Within ML-r²SCAN+U, the neutral aluminum vacancy (VAl) in Al₃(PO₄)₂ [P2₁/c, no. 14] (Al-rich) is found to have an energy of formation of 4.0 eV. the rock-salt MgO (100)/tetragonal FeGa₃ (101) heterojunction was studied in ML-r²SCAN+rVV10 with HSE06 band edges, where its valence band offset of MgO with respect to FeGa₃ equals -3.1 eV.